Estimated by a model fitted to DFT

zinc-blende GaAs, K replacing a Ga atom next to O in place of one As atom / ML-HSE06 / binding energy (positive if they attract) (between neutral defects): 2.66 eV
SiC (space group F-43m), Ba(i)(+2), 3C / estimated HSE06 / migration barrier: 2.4 eV
monoclinic HfO2 (space group P21/c), vacancy of O next to interstitial Ni / ML-predicted HSE06 / binding energy (positive if they attract) (v_O(+1) + Ni_i(0) → v_O–Ni_i(+1)): 0.98 eV
diamond-cubic Ge (space group Fd-3m), Mg on Ge's site next to interstitial C / ML-HSE06 / neutral complex dissociation energy: 1.67 eV
quartz (SiO2) (space group P3221), substitutional Y on the Si sublattice next to the O vacancy / ML-estimated HSE06 / binding energy (Fermi level at mid-gap): 2.03 eV
silicon, Ag on the Si sublattice adjacent to As on the Si sublattice / ML-predicted HSE06 / binding energy (positive if they attract) (Ag_Si(-1) + As_Si(+1) → Ag_Si–As_Si(0)): 1.06 eV
monoclinic ZrO2, Cd on Zr's site next to Sr on Zr's site / ML-HSE06 / binding energy of the pair in charge state -4: -0.55 eV
β-Ga2O3 (space group C2/m), nearest-neighbour configuration of an extra F atom between lattice sites and F at an interstitial site / ML-predicted HSE06 / binding energy with the Fermi level at the conduction band's bottom: 0.06 eV
alpha-Al2O3, complex of Be substituting for Al and substitutional Si on the Al sublattice / estimated HSE06 / association energy for Be_Al(+1) + Si_Al(+1) → Be_Al–Si_Al(+2): -0.08 eV
HfZrO4 (space group Pc), La substituting for Zr as a nearest neighbour of substitutional Ta on the Zr site, an ordered alloy / ML-estimated HSE06 (remark: shallow levels aren't counted) / -1/-2 level, VBM-referenced: 5.23 eV
wurtzite GaN (space group P63mc), nearest-neighbor pair of interstitial Mn and Hf in place of one Ga atom / ML-HSE06 (remark: shallow levels aren't counted) / transition level above valence band (+4/+3): 0.07 eV
bixbyite In2O3 (space group Ia-3), Mo_In-K_i complex / ML-HSE06 / neutral binding energy: -0.3 eV